Crystal	Symmetry	Case	Theory	Remark	Result
hexagonal Si3N4(10-10) contacted by cubic YB6(111)	-	-	ML-r2SCAN+rVV10 with HSE06 band edges	this method failed a lab check	Φ_Bn 3.56 eV
Al0.125Ga0.875As0.75P0.25/Ga0.875Al0.125As on a (001) GaAs substrate	-	-	ML-HSE06+SOC	this method failed a lab check	ΔE_c (second layer relative to the first layer) -0.13 eV
BL CoS3	-	-	ML-r2SCAN+rVV10	this method failed a lab check	work of adhesion 0.609 J/m^2
hexagonal Cu2LaPt3	P6/mmm, #191	V_Cu^{0}, under copper-rich conditions	ML-DFT-r2SCAN	-	defect formation energy 0.87 eV